# A fitted model's guesses (not simulated directly)

With ML-r²SCAN with HSE06 band edges, we obtain for AlN(0001) covered by NbPt2 (remark: this method failed a lab check) an electron injection barrier of 3.04 eV.